Estimates, from a fitted model

The ML-estimated band gap of P4/nmm LuFO is 7.04 eV.